Estimates, from a fitted model

Columns: ML-estimated highest phonon frequency ω_max [cm⁻¹]; ML-estimated melting point [K]
FeAs0.75Sb0.25Se3 308 863
TeF6 (tellurium(VI) fluoride) 734 262
monoclinic CrPSe4 (C2/m) 487 1011
CaIr0.35Pt0.65O3 673 1680
Rb4Si23 496 1221
Cs3SbTe3 170 905
Ba2Ru2O7 717 1557
Cs3Ru2Br9 252 748
LuTaGe 223 2382
Ir0.84Cr0.16O2 789 1729
YSiGe 357 1511
AgSb5RuS10 366 876
Ba2NiO4 652 1595
Nd5O4(TeO3)2I3 662 1751
KCoH2Ti3O7 1499 1378
NdSbSe4 234 1191
Si0.03Bi0.97 152 512
AgBiO2 576 1201
PrSi6 473 1255
GeEr6Dy14 150 1491
InSc 201 1607
H2Se 3077 298
NdCdO 347 1715
BiAs (bismuth arsenide) 152 716